Machine-learning estimates, not calculations

{"compound": "film of YB12 (110) [Fm-3m] on CaBr2 (110) [Pnnm]", "method": "ML-r2SCAN+rVV10", "remark": "this method failed a lab check: work of separation", "W_sep [J/m2]": 0.55}
{"compound": "film of MoSi2 (101) [I4/mmm] on CdS (100) [F-43m]", "method": "ML-r2SCAN+rVV10", "remark": "this method failed a lab check: work of separation", "W_sep [J/m2]": 1.91}
{"compound": "C2/m Ga2O3(100) on R-3m RbYS2(11-20)", "method": "ML-r2SCAN+rVV10", "W_sep [J/m2]": 0.71}
{"compound": "film of NbPd3 (001) [I4/mmm] on RuB2 (100) [Pmmn]", "method": "ML-r2SCAN+rVV10", "W_sep [J/m2]": 4.52}
{"compound": "Pm-3m ThTe(110) on Cmcm CaTi2O4(001)", "method": "ML-r2SCAN+rVV10", "W_sep [J/m2]": 1.47}
{"compound": "film of PtSi (100) [Pnma] on ZnTe (110) [F-43m]", "method": "ML-r2SCAN+rVV10", "remark": "this method failed a lab check: work of separation", "W_sep [J/m2]": 1.18}
{"compound": "Sr (111)/W5Si3 (101) (W5Si3 type) interface", "method": "ML-r2SCAN+rVV10", "remark": "this method has passed no lab check, and failed one on pairs that react", "W_sep [J/m2]": 2.28}
{"compound": "film of MoSi2 (001) [I4/mmm] on Ni3N (0001) [P6_322]", "method": "ML-r2SCAN+rVV10", "W_sep [J/m2]": 4.87}
{"compound": "I4/mcm Ir3Si(101) on I4/mcm TiSb2(112)", "method": "ML-r2SCAN+rVV10", "W_sep [J/m2]": 3.28}
{"compound": "P21212 Pd7Se4(010) on I4/mmm TiGa3(001)", "method": "ML-r2SCAN+rVV10", "W_sep [J/m2]": 2.73}
{"compound": "film of PtSi (100) [Pnma] on Mg3Nb6O11 (0001) [P-3m1]", "method": "ML-r2SCAN+rVV10", "remark": "this method failed a lab check: work of separation", "W_sep [J/m2]": 1.84}
{"compound": "Os (0001)/Mo5Si3 (101) (W5Si3 type) interface", "method": "ML-r2SCAN+rVV10", "remark": "this method has passed no lab check, and failed one on pairs that react", "W_sep [J/m2]": 5.31}
{"compound": "Pm-3m NdHg(111) on P63/mmc V2GaC(0001)", "method": "ML-r2SCAN+rVV10", "W_sep [J/m2]": 3.08}
{"compound": "film of Ni3Sn4 (100) [C2/m] on AlF3 (10-11) [R-3c]", "method": "ML-r2SCAN+rVV10", "remark": "this method failed a lab check: work of separation", "W_sep [J/m2]": 0.62}
{"compound": "film of CuAlO2 (01-12) [R-3m] on CaSnO3 (010) [Pnma]", "method": "ML-r2SCAN+rVV10", "W_sep [J/m2]": 1.52}
{"compound": "film of Mo2C (010) [Pbcn] on NdCd (111) [Pm-3m]", "method": "ML-r2SCAN+rVV10", "W_sep [J/m2]": 3.44}
{"compound": "film of Ni2In3 (10-10) [P-3m1] on BaO2 (110) [I4/mmm]", "method": "ML-r2SCAN+rVV10", "remark": "this method failed a lab check: work of separation", "W_sep [J/m2]": 0.73}
{"compound": "Pm-3m NbO(110) on Cmcm ScSi(010)", "method": "ML-r2SCAN+rVV10", "W_sep [J/m2]": 1.64}
{"compound": "I41/amd LuVO4(100) on P-3m1 Pd3P2S8(0001)", "method": "ML-r2SCAN+rVV10", "W_sep [J/m2]": 0.19}
{"compound": "Im-3m Na(110) on Pnma Sr3SiO(010)", "method": "ML-r2SCAN+rVV10", "remark": "this method failed a lab check: work of separation", "W_sep [J/m2]": 0.61}
{"compound": "film of ThTe (110) [Pm-3m] on LiI (100) [Fm-3m]", "method": "ML-r2SCAN+rVV10", "remark": "this method failed a lab check: work of separation", "W_sep [J/m2]": 0.57}
{"compound": "film of ScAl3 (111) [Pm-3m] on Li (111) [Im-3m]", "method": "ML-r2SCAN+rVV10", "W_sep [J/m2]": 1.48}
{"compound": "film of TiCoSb (110) [F-43m] on CaHBr (001) [P4/nmm]", "method": "ML-r2SCAN+rVV10", "W_sep [J/m2]": 0.24}
{"compound": "film of AuZn (111) [Pm-3m] on Bi2S3 (100) [Pnma]", "method": "ML-r2SCAN+rVV10", "remark": "this method failed a lab check: work of separation", "W_sep [J/m2]": 0.64}